Compound; Symmetry; Case; Theory; Remark; Result
arsenic dioxide (AsO2); No. 2; -; ML-r2SCAN meta-GGA; -; ε_elec from r2SCAN 3.68
amorphous Si82Ti18 oxynitride with 5% N; -; -; ML-r2SCAN meta-GGA; a learned potential made the glass; formation energy -2.83 eV per atom
cadmium silicon phosphide (CdSiP2); No. 122; temperature: 300; ML-r2SCAN meta-GGA; -; isotope-pure κ_ph at room temperature, averaged over directions (BTE, r2SCAN) 13.7 W/(m·K)
cubic Cu3TaSe4(110) deposited on rhombohedral MoS2(0001); -; -; ML-r2SCAN+rVV10 with HSE06 band edges; -; valence-band edge of Cu3TaSe4 above that of MoS2 0.59 eV
C16H32In2N4; P-1; -; ML-r2SCAN+rVV10; -; bulk modulus K 10.8 GPa
Sc7Ta2N11; P4/mmm; -; ML-r2SCAN+rVV10; -; ħω_p 2.88 eV
cubic Nb3Pt(110) contact on tetragonal ZnF2(100), lattice match 2; -; -; ML-r2SCAN+rVV10 with HSE06 band edges; this method failed a lab check; n-type barrier height 1.18 eV
Zn2In2S5; P-3m1; -; ML-r2SCAN meta-GGA; -; ε_elec from r2SCAN 6.19
GaN(10-10) with an YNi3 overlayer; -; -; ML-r2SCAN with HSE06 band edges; this method failed a lab check; n-type barrier height 1.18 eV
YVGe3Mo2O13; Pmn21; -; ML-HSE06, on the structure from r2SCAN+U; -; electronic part of the relative permittivity (ε_el) 4.71
InAs(100) with a CaSi2 overlayer; -; -; ML-r2SCAN with HSE06 band edges; this method failed a lab check; n-type barrier height -0.69 eV
Rb8Ta2N9; P-1; Ba on Rb's site; ML-r2SCAN with HSE06 band edges; further charges may be stable; ε(0/+1) − E_v 1.65 eV